Estimates from a network trained on simulations for real and hypothetical materials (not calculations)

Crystal	Space group	Case	Functional	Remark	Transition level above valence band (+1/0) [eV]
monoclinic V2O9Se2	P21/c	Ru-for-vanadium substitution	ML-r2SCAN+rVV10 with HSE06 band edges	further charges may be stable	1.48